## potassium platinum fluoride K$_6$PtF$_{12}$ [R-3]
ML-r2SCAN meta-GGA results
predicted VBM–CBM gap: 0.28 eV